# Surrogate-model predictions for real and hypothetical materials

Q: What does ML-r2SCANh give for Ag beta-alumina (Al₁₁AgO₁₇)?
A: The high-frequency dielectric constant ε_∞ is 3.03.

Task: estimate the ML-HSE06 hybrid DFT result for Y₂CeF₁₂ (space group P-1).
Answer: high-frequency dielectric constant ε_∞ 2.59

Task: estimate the ML-r2SCAN and HSE06 result for SnK₂F₈ (space group C2/m).
Answer: high-frequency dielectric constant ε_∞ 1.88

Q: What does ML-r2SCAN and PBEsol+U give for Sr2Mn2As2O (space group C2/m)?
A: The high-frequency dielectric constant ε_∞ is 9.1.

Task: estimate the ML-HSE06 hybrid DFT result for Na2PdF6 (space group P42/mnm).
Answer: high-frequency dielectric constant ε_∞ 2.23

Task: estimate the ML-HSE06, on the structure from r2SCAN+rVV10 result for SbCuTe₂ (space group P3m1).
Answer: ε_∞ (HSE06) 26.7

Task: estimate the ML-r2SCAN meta-GGA result for BiB₂O₉ (space group Cmc2₁).
Answer: clamped-ion permittivity ε_∞ computed with the r2SCAN functional 3.43

Q: What does ML-r2SCAN meta-GGA give for Lu2O2S (space group P-3m1)?
A: The clamped-ion permittivity ε_∞ computed with the r2SCAN functional is 4.82.

Task: estimate the ML-r2SCAN meta-GGA result for In₄ZnS₁₀ (space group P4₂/mmc).
Answer: clamped-ion permittivity ε_∞ computed with the r2SCAN functional 6.39

Task: estimate the ML-HSE06 hybrid DFT result for NiSrF₇ (space group P2₁/m).
Answer: high-frequency dielectric constant ε_∞ 2.98

Task: estimate the ML-HSE06 hybrid DFT result for Ni₂Cr₂SeSO₁₄ (space group P3₁21).
Answer: high-frequency dielectric constant ε_∞ 3.72

Task: estimate the ML-HSE06 hybrid DFT result for SrCo2(AsO4)2 (space group Cmm2).
Answer: high-frequency dielectric constant ε_∞ 3.14